Machine-learning estimates, not calculations

With surrogate HSE06, we obtain for the Fe_Hf-Sn_Hf complex in monoclinic HfO2 (remark: shallow levels aren't counted) a ε(+1/0) referenced to the valence band edge of 0.75 eV.